Estimated by a model fitted to DFT

the I4<sub>1</sub>/amd YSi<sub>2</sub> (001)/P4/nmm SnO (001) interface was studied in ML-r²SCAN+rVV10 (remark: this method failed a lab check: work of separation), where its interfacial work of separation equals 0.93 J m⁻².
the Cmcm ScGe (001)/Fm-3m Cu (100) interface was studied in ML-r²SCAN+rVV10, where its interfacial work of separation equals 2.49 J m⁻².
I4/mcm Cr5B3(101) on Fdd2 Ba3P4(010) was studied in ML-r²SCAN+rVV10 (remark: this method failed a lab check: work of separation), where its interfacial work of separation equals 2.22 J m⁻².
the Pm-3m TmIn<sub>3</sub> (110)/I4<sub>1</sub>/amd TiO<sub>2</sub> (101) interface was studied in ML-r²SCAN+rVV10 (remark: this method failed a lab check: work of separation), where its interfacial work of separation equals 1.4 J m⁻².
a rock-salt InTe(100)/rhombohedral BaSnF₆(112̄0) stack was studied in ML-r²SCAN+rVV10 (remark: this method failed a lab check: work of separation), where its interfacial work of separation equals 0.33 J m⁻².
the Fm-3m TaN (100)/I4<sub>1</sub>/amd ZrSiO<sub>4</sub> (110) interface was studied in ML-r²SCAN+rVV10 (remark: this method failed a lab check: work of separation), where its interfacial work of separation equals 1.43 J m⁻².
the Cmcm YSi (010)/Pbcn W<sub>2</sub>C (101) interface was studied in ML-r²SCAN+rVV10, where its interfacial work of separation equals 2.65 J m⁻².
C2/m Nb6C5(11-1) on Cmcm CaSO4(001) was studied in ML-r²SCAN+rVV10 (remark: this method failed a lab check: work of separation), where its interfacial work of separation equals 0.82 J m⁻².
the Fm-3m ThP (100)/I4/mcm Hf<sub>2</sub>Si (101) interface was studied in ML-r²SCAN+rVV10, where its interfacial work of separation equals 2.36 J m⁻².
the Pm-3m FeNi<sub>3</sub> (110)/Fm-3m SrF<sub>2</sub> (111) interface was studied in ML-r²SCAN+rVV10 (remark: this method failed a lab check: work of separation), where its interfacial work of separation equals 0.91 J m⁻².
the P2<sub>1</sub>3 RhSi (100)/Immm Na<sub>2</sub>PtO<sub>2</sub> (001) interface was studied in ML-r²SCAN+rVV10 (remark: this method failed a lab check: work of separation), where its interfacial work of separation equals 0.8 J m⁻².
Within ML-r²SCAN+rVV10, TiAl(101) on MoN(10−11) (δ-MoN structure) (remark: this method has passed no lab check, and failed one on pairs that react) is found to have an interfacial work of separation of 3.92 J m⁻².
the Pm-3m MgAu (111)/P6<sub>3</sub>/mmc Ho (0001) interface was studied in ML-r²SCAN+rVV10, where its interfacial work of separation equals 2.83 J m⁻².
the P4/nmm TmOI (001)/P-43m Cu<sub>3</sub>TaSe<sub>4</sub> (100) interface was studied in ML-r²SCAN+rVV10, where its interfacial work of separation equals 0.46 J m⁻².
CoAl (110) bonded to anatase-structured TiO<sub>2</sub> (101) was studied in ML-r²SCAN+rVV10 (remark: this method failed a lab check: a work of adhesion's change between two substrates), where its interfacial work of separation equals 1.11 J m⁻².
the Fdd2 Y<sub>3</sub>Ge<sub>5</sub> (001)/Fm-3m NaBr (110) interface was studied in ML-r²SCAN+rVV10 (remark: this method failed a lab check: work of separation), where its interfacial work of separation equals 0.31 J m⁻².
Within ML-r²SCAN+rVV10, the I4/mmm In (101)/Cmcm YGe<sub>3</sub> (001) interface is found to have an interfacial work of separation of 1.25 J m⁻².
Within ML-r²SCAN+rVV10, the I4/mcm CoSn<sub>2</sub> (110)/Im-3m Fe (111) interface is found to have an interfacial work of separation of 3.27 J m⁻².
Within ML-r²SCAN+rVV10, the Cmcm ZrGe<sub>2</sub> (010)/C2/c Cu<sub>6</sub>Sn<sub>5</sub> (001) interface is found to have an interfacial work of separation of 2.24 J m⁻².
the P6<sub>3</sub>/mcm Sc<sub>5</sub>Ge<sub>3</sub> (0001)/P6<sub>3</sub>/mmc Ti<sub>2</sub>AlN (0001) interface was studied in ML-r²SCAN+rVV10, where its interfacial work of separation equals 3.61 J m⁻².
the C2/m Nb<sub>6</sub>C<sub>5</sub> (110)/Pm-3m CoGa (111) interface was studied in ML-r²SCAN+rVV10, where its interfacial work of separation equals 4.89 J m⁻².
Within ML-r²SCAN+rVV10, the Cmcm CaSO<sub>4</sub> (010)/Pmn2<sub>1</sub> AgCd<sub>2</sub>GaS<sub>4</sub> (100) interface is found to have an interfacial work of separation of 0.54 J m⁻².
the R-3m Bi<sub>2</sub>Te<sub>2</sub>S (0001)/R-3m RbTmO<sub>2</sub> (0001) interface was studied in ML-r²SCAN+rVV10, where its interfacial work of separation equals 0.33 J m⁻².
the P-3m1 MgI<sub>2</sub> (0001)/Pnma BaCO<sub>3</sub> (001) interface was studied in ML-r²SCAN+rVV10, where its interfacial work of separation equals 0.21 J m⁻².
the Pm-3m YPd<sub>3</sub> (111)/Pm-3m FeNi<sub>3</sub> (111) interface was studied in ML-r²SCAN+rVV10, where its interfacial work of separation equals 3.4 J m⁻².
P4/mmm FePt(100) on P63/mmc MnAs(10-10) was studied in ML-r²SCAN+rVV10, where its interfacial work of separation equals 3.08 J m⁻².
Within ML-r²SCAN+rVV10, the P6<sub>3</sub>/mmc Sm (0001)/P2<sub>1</sub>2<sub>1</sub>2<sub>1</sub> BaSiO<sub>3</sub> (001) interface (remark: this method failed a lab check: work of separation) is found to have an interfacial work of separation of 0.94 J m⁻².
Within ML-r²SCAN+rVV10, the P4/mbm Nb<sub>3</sub>Si<sub>2</sub> (110)/I4/mmm Gd<sub>2</sub>BiO<sub>2</sub> (101) interface is found to have an interfacial work of separation of 2.31 J m⁻².
the P2/c NiWO<sub>4</sub> (120)/Pbcn Rh<sub>2</sub>O<sub>3</sub> (100) interface was studied in ML-r²SCAN+rVV10, where its interfacial work of separation equals 1.94 J m⁻².
Li (110) bonded to TaN-terminated ε-TaN-structured TaN (11−21) was studied in ML-r²SCAN+rVV10 (remark: this method has passed no lab check, and failed one on pairs that react), where its interfacial work of separation equals 2.18 J m⁻².
P6422 TaSi2(10-11) on R-3c IrF3(01-12) was studied in ML-r²SCAN+rVV10 (remark: this method failed a lab check: work of separation), where its interfacial work of separation equals 2.33 J m⁻².
the I4<sub>1</sub>/a BaWO<sub>4</sub> (001)/Fm-3m Ar (100) interface was studied in ML-r²SCAN+rVV10, where its interfacial work of separation equals 0.16 J m⁻².